Within ML-r²SCAN+rVV10, La-doped Bi2O3 glass (14 cation % La) (remark: a learned potential made the glass) is found to have a density of 7.94 g/cm³. Si32.6Al3.2O52.6N11.6 glass was studied in ML-r²SCAN+rVV10 (remark: a learned potential made the glass), where its density equals 2.44 g/cm³.